* SrMoO4(001) covered by NiAl(110): ML-r2SCAN+rVV10 with HSE06 band edges n-type Schottky barrier height 0.76 eV
* MgSnSb2 (space group #122), point defect Nb_Sn: ML-DD-RSH-CAM (remark: further charges may be stable) (0/-1) CTL above the VBM 0.70 eV
* a-SiO2/a-HfO2 (oxide layer: 50% Ga + 50% Ti): ML-r2SCAN (remark: a learned potential made the glass; this method failed a lab check; the HfO2 is largely crystalline) threshold-voltage change (ΔVTH) 0.046 V
* W(100) [Im-3m]/cubic CdSe(100): ML-r2SCAN+rVV10 with HSE06 band edges (remark: this method failed a lab check) n-type Schottky barrier height 0.17 eV
* PbSnO3/Na0.5K0.5NbO3 interface, (001) orientation, at the in-plane lattice constant of PrScO3: an ML model of a dielectric-dependent hybrid + SOC (remark: this method failed a lab check) CBO (K0.5Na0.5NbO3 relative to PbSnO3) -0.56 eV
* Y2Hg3Si (space group #25): ML-r2SCAN, from the Fermi surface average plasma frequency ωp 3.83 eV
* Mg4Bi6O13 (space group Amm2): an ML model of a calculation of effective masses (r2SCAN on HSE06's structure, without spin-orbit coupling) avg. mh* 1.86 m_0
* CuNiRu (space group #38): ML-r2SCAN unscreened plasma frequency 4.47 eV